Properties predicted by machine learning for known or invented materials.

Calculations on InB4F13 [No. 82] with ML-DFT (r2SCAN) yield a hole effective mass of 12.3 mₑ. With ML-r2SCAN+rVV10, we obtain for InNa7Cl8 [No. 123] a hole effective mass of 0.88 mₑ. With ML-r2SCAN+rVV10, we obtain for Ba2LiNaBr6 [No. 14] a hole effective mass of 3.7 mₑ. With ML-r2SCAN+U, we obtain for Y2CoAlO6 [P21/c] a hole effective mass of 4.9 mₑ. Calculations on AlSr3N3 [No. 15] with ML-r2SCAN+rVV10 yield a hole effective mass of 2.32 mₑ. With ML-DFT (r2SCAN), we obtain for AuSnMnYSr4N6 [No. 2] a hole effective mass of 2.86 mₑ. With ML-DFT (r2SCAN), we obtain for Sr2RaF6 [No. 139] a hole effective mass of 4.6 mₑ. Calculations on ZnSrSbH [No. 156] with ML-DFT (r2SCAN) yield a hole effective mass of 0.35 mₑ.